| Formula | Symmetry | Case | Theory | Change of the net moment by a vacancy [μB] |
|---|---|---|---|---|
| Rh₆Sr₅O₁₈ | Im3̄ | neutral vacancy on the O sublattice | ML-DFT-r2SCAN | -0.021 |